Estimates from a network trained on simulations for possibly hypothetical materials

ML-r2SCAN meta-GGA predicts that BPt3Y in No. 99 has a Poisson ratio of 0.348.